Surrogate-model predictions for known or invented materials (not first-principles results):

[ML-r²SCAN] Fe₂Au₉Ag (R3m, rhombohedral): shear sound velocity = 1.25 km s⁻¹